Approximate values: calculated results with some random noise added.

If you need the 3D migration barrier for B<sub>i</sub> diffusion in fcc Ag (Fm-3m, no. 225), approximate r2SCAN meta-GGA gives about 0.61 eV.
Approximate HSE06 hybrid DFT dopant energy in bulk Al<sub>0.5</sub>Ga<sub>0.5</sub>As relative to bulk GaAs for substitutional S on the As site at the Al<sub>0.5</sub>Ga<sub>0.5</sub>As/GaAs(001) interface (1.56×10¹⁴ per cm²): -0.06 eV.
With exchange and correlation described by approximate HSE06 hybrid DFT, the (0/-1) CTL above the VBM for La on Al's site next to Ti on Al's site in α-Al2O3 (R-3c) is about 5.88 eV.
The approximate PBE0 value of the (-1/-2) CTL below the CBM for an oxygen divacancy in cubic Sc<sub>2</sub>O<sub>3</sub> (Ia-3, no. 206) (remark: at or just beyond a band edge in HSE06) is about 0.68 eV.
For Pd in Ru at 500 K, we find the approximate r2SCAN meta-GGA Gibbs free energy of grain boundary segregation to be -0.7 eV.
In the approximate r2SCAN meta-GGA description of Cu<sub>i</sub> diffusion in corundum Al<sub>2</sub>O<sub>3</sub> (R-3c, no. 167, q=+1), the energy barrier for migration within the (0 0 1) plane is 2.09 eV.
Approximate r²SCAN with HSE06 band edges puts the barrier height Φ<sub>Bp</sub> for the V<sub>4</sub>As<sub>3</sub>/c-BN(110) metal-semiconductor junction (remark: this method failed its lab check) at 2.9 eV.
The 3D migration barrier for the Ca–vacancy pair moving on the Zn sublattice in zinc-blende ZnSe (F-43m, no. 216, q=-2) (remark: The r2SCAN search in 128 sites also met a path whose top is at only about 1.3 eV), according to approximate HSE06 hybrid DFT, is about 1.57 eV.
Within the approximate HSE06 hybrid DFT approximation, the solute energy difference (germanium interior minus silicon interior) for the Ge/Si(001) heterostructure with an interfacial Ge or Si atom replaced by Sb (1.69×10¹⁴ per cm²) takes the value 0.15 eV.
For Cd in place of Al or Ga at the interface of Al0.5Ga0.5As on GaAs(001) (1.56×10¹⁴ per cm²), approximate HSE06 hybrid DFT gives the impurity segregation energy (interface minus bulk GaAs) as -0.07 eV.
[approximate r²SCAN+rVV10 with HSE06 band edges] The valence band offset (PtSSe relative to MoSi<sub>2</sub>N<sub>4</sub>) for MoSi2N4 on PtSSe (remark: this method failed a lab check: barrier for holes) is about 0.2 eV.
